Estimated by a model fitted to DFT

When the C_O–Mn_Ga pair in monoclinic gallia is calculated with ML-hybrid DFT (HSE06), the binding energy Eb (C_O^3+ + Mn_Ga^0 → (C_O–Mn_Ga)^3+, energy cost of separating the pair) is 1.46 eV. We ran ML-predicted hybrid DFT (HSE06) on the P_Si–C_i pair in elemental silicon and found that its binding energy Eb (P_Si^+ + C_i^0 → (P_Si–C_i)^+, energy cost of separating the pair) is 0.42 eV. When the Hf_C–Cl_i pair in 3C-carborundum [F-43m] is calculated with ML-predicted hybrid DFT (HSE06), the binding energy Eb (neutral pair from neutral constituents, energy cost of separating the pair) is 0.88 eV. We ran ML-hybrid DFT (HSE06) on Hf on Si's site next to interstitial C in alpha-quartz SiO2 [P3221] and found that its binding energy Eb (Hf_Si^0 + C_i^+ → (Hf_Si–C_i)^+, energy cost of separating the pair) is 0.47 eV. We ran estimated hybrid DFT (HSE06) on the Mg_Si–Mo_Si pair in zircon-type ZrSiO4 and found that its binding energy Eb (Mg_Si^0 + Mo_Si^2+ → (Mg_Si–Mo_Si)^2+, energy cost of separating the pair) is 0.42 eV. We ran ML-hybrid DFT (HSE06) on the V_O–Cu_i pair in m-hafnium dioxide and found that its binding energy Eb (V_O^0 + Cu_i^+ → (V_O–Cu_i)^+, energy cost of separating the pair) is 1.59 eV. When the P_In–Ni_i pair in indium(III) phosphide is calculated with estimated hybrid DFT (HSE06), the binding energy Eb (EF at the CBM, energy cost of separating the pair) is 0.75 eV. We ran ML-estimated hybrid DFT (HSE06) on Ba on Zr's site next to interstitial Be in monoclinic ZrO2 [P21/c] and found that its binding energy Eb (Ba_Zr^0 + Be_i^2+ → (Ba_Zr–Be_i)^2+, energy cost of separating the pair) is 0.4 eV. We ran estimated hybrid DFT (HSE06) on the Ba_Y–O_i pair in cubic yttrium(III) oxide and found that its binding energy Eb (Ba_Y^- + O_i^0 → (Ba_Y–O_i)^-, energy cost of separating the pair) is 0.43 eV. When the C_N–N_i pair in aluminium nitride is calculated with surrogate hybrid DFT (HSE06), the binding energy Eb (C_N^0 + N_i^+ → (C_N–N_i)^+, energy cost of separating the pair) is 2.27 eV. We ran ML-hybrid DFT (HSE06) on Sc on Ga's site next to Y on Ga's site in wurtzite GaN [P63mc] and found that its binding energy Eb (neutral pair from neutral constituents, energy cost of separating the pair) is 0 eV. We ran ML-estimated hybrid DFT (HSE06) on Hf on Si's site next to interstitial Fe in Si2N2O [Cmc21] and found that its binding energy Eb (Hf_Si^0 + Fe_i^2+ → (Hf_Si–Fe_i)^2+, energy cost of separating the pair) is 0.43 eV. We ran ML-hybrid DFT (HSE06) on the Nb_Ga–V_In pair in indium gallium zinc oxide [P2/m] (ordered alloy phase) and found that its binding energy Eb (EF at the CBM, energy cost of separating the pair) is 2.14 eV. We ran ML-estimated hybrid DFT (HSE06) on the Mo_Al–Be_i pair in aluminium arsenide and found that its binding energy Eb (EF at the CBM, energy cost of separating the pair) is 0.82 eV. We ran ML-hybrid DFT (HSE06) on Na on Ga's site next to a vacancy of Ga in CuAu-I ordered InGaAs2 [P-4m2] (an ordered alloy) and found that its binding energy Eb (neutral pair from neutral constituents, energy cost of separating the pair) is 1.16 eV. We ran ML-predicted hybrid DFT (HSE06) on S on O's site next to Si on In's site in bixbyite In2O3 [Ia-3] and found that its binding energy Eb (S_O^0 + Si_In^+ → (S_O–Si_In)^+, energy cost of separating the pair) is 0.58 eV. When the C_O–W_Sn pair in rutile stannic oxide [P42/mnm] is calculated with ML-predicted hybrid DFT (HSE06), the binding energy Eb (C_O^2+ + W_Sn^2+ → (C_O–W_Sn)^4+, energy cost of separating the pair) is -0.78 eV. When W on Zn's site next to interstitial Fe in zinc-blende ZnS [F-43m] is calculated with ML-predicted hybrid DFT (HSE06), the binding energy Eb (W_Zn^0 + Fe_i^+ → (W_Zn–Fe_i)^+, energy cost of separating the pair) is 0.61 eV. We ran ML-estimated hybrid DFT (HSE06) on the I_N–O_N pair in beta-trisilicon tetranitride [P63/m] and found that its binding energy Eb (I_N^0 + O_N^- → (I_N–O_N)^-, energy cost of separating the pair) is 1.52 eV. We ran ML-estimated hybrid DFT (HSE06) on C on O's site next to interstitial C in rutile GeO2 [P42/mnm] and found that its binding energy Eb (EF at midgap, energy cost of separating the pair) is 3.89 eV.